## Cr3Te2(001) surface [I4/mmm]
ML-DFT-LDA results
work function: 4.39 eV

## PtTe5(111) surface [P4/mmm]
ML-r2SCAN+rVV10 results
work function: 4.68 eV

## Fe9ScTa2(01-12) surface [R-3m]
ML-r2SCAN meta-GGA results
work function: 4.12 eV

## O6PtRhZn2(010) surface [C2/m]
ML-r2SCAN meta-GGA results
work function: 5.76 eV

## O7Re2Tc(100) surface [I-4m2]
ML-r2SCAN meta-GGA results
work function: 5.23 eV

## Ag2Al3(101) surface [I4/mmm]
ML-r2SCAN meta-GGA results
work function: 4.26 eV

## O2RhSc2(001) surface [I4/mmm]
ML-r2SCAN+rVV10 results
work function: 4.00 eV

## Ge2Se3SnY6(20-1) surface [C2/m]
ML-r2SCAN+rVV10 results
work function: 3.71 eV

## LaS6Sc4(130) surface [Cmcm]
ML-r2SCAN+rVV10 results
work function: 2.78 eV

## C2SnTa2Zr(11-20) surface [P-6m2]
ML-r2SCAN meta-GGA results
work function: 3.77 eV

## Mo2S(100) surface [P2/c]
ML-r2SCAN meta-GGA results
work function: 4.61 eV

## Ba2MgAu2 [Ibam], (101) surface
ML-r2SCAN meta-GGA results
work function: 2.42 eV